Estimates, from a fitted model

# ML-estimated band gap [eV]; ML-estimated shear modulus [GPa]; ML-estimated bulk modulus B [GPa]
Cd0.04Mg0.96S, 5.0 49.9 76
Ta2Bi2PbO8.55S0.45, 3.0 59 93
TmLaP₂O₈, 8.0 57 128
Mg₂SiSe₄, 3.0 26.6 51
Se₀.₉₆Te₀.₀₄, 1.7 10.2 15.2
Be₃.₂Cd₀.₈GeS₆Co₀.₀₀₅, 3.2 36.1 64
Ag₀.₉₆H₀.₀₄TaO₃, 3.1 86 183
La₄S₃O₄, 2.8 38.7 89